Approximate values: calculated results with some random noise added.

Estimated conduction band lineup (Mo0.25W0.75Te2 measured from BiOBr) for Mo0.25W0.75Te2 on BiOBr (remark: unreliable, as it has next to no gap) (approximate r²SCAN+rVV10 with HSE06 band edges): about 0.95 eV.
For the valence band lineup (SnSe2 measured from CF) of a CF/SnSe2 heterobilayer (remark: this method failed a lab check: barrier for holes), approximate r²SCAN+rVV10 with HSE06 band edges yields about 2.23 eV.
With approximate hybrid DFT (HSE06), the binding energy (neutral defects, positive means attraction) for an In_Cd-V_Cd pair in zinc blende cadmium telluride (F-43m, cubic) is about 0.85 eV.
For Pd with Y in solid solution (750 K), the grain-boundary segregation free energy ΔG_seg expected from approximate DFT (r2SCAN) is about -0.11 eV.
The approximate hybrid DFT (HSE06) functional places the metastable charge-state transition level (+1/0) under the CBM for a S_P-V_P pair in cubic gallium(III) phosphide (remark: the host may rearrange around S_P–v_P(0); S_P–v_P can rearrange into a lower defect) at 1.09 eV.
Entry for sample 4 of the contact of amorphous Ti0.33(Si,Ge)0.67 on Si0.5Ge0.5 with Ge replaced by Al at plane 5, site 3 (1 Ge and 3 Si neighbours): approximate r²SCAN (VASP, relaxed, k points: 6) electron barrier height shift = about 0.88 eV.
With approximate DFT (r2SCAN), the grain-boundary segregation free energy ΔG_seg for Ta with Ru in solid solution (700 K) is -0.3 eV.
At the approximate DFT (r2SCAN) level, the grain boundary segregation energy per defect for a Σ5(310) grain boundary in Mo with B for its tight atom is -4.01 eV.
We report the approximate r²SCAN+rVV10 work of separation without relaxation for monolayer MoS2 on Ti(0001) as 2.49 J/m².
Going by approximate hybrid DFT (HSE06), the binding energy (neutral defects, positive means attraction) for a Se_As-V_Ga pair in zinc blende gallium(III) arsenide (F-43m, cubic) (remark: v_Ga can rearrange into a lower defect) should be about 2.4 eV.
We report the approximate r²SCAN+rVV10 work of interfacial separation for P2_1/c Ba3As14(011) deposited on P6_3mc CdS(10-10) as 0.56 J/m².
The approximate r²SCAN with HSE06 band edges result for the hole Schottky barrier of the PdSi/4H-SiC(0001) interface (remark: this method failed its lab check) is about 1.85 eV.
With exchange and correlation described by approximate r²SCAN with HSE06 band edges, the hole Schottky barrier for the Ti2Ga/BeTe(001) interface (remark: this method failed its lab check) is about -0.3 eV.
Approximate DFT (r2SCAN) highest saddle-point energy for solute jumps for V_Pt-mediated Mo_Pt diffusion in platinum (Pt) (Fm-3m, cubic, fcc): 2.65 eV.
